Compound; Space group; System; Theory; Remark; Result
Ca6Ti2InGaCuO14; P-1; substitutional Sm impurity at the In site, under the most favorable growth conditions for the defect; ML-r²SCAN with HSE06 band edges; further charges may be stable; ΔHf (EF = E_VBM + Eg/2) 0.82 eV
In(101) in contact with fluorite-structured BaF₂(110); -; -; ML-r²SCAN+rVV10 with HSE06 band edges; -; ΦBn 3.12 eV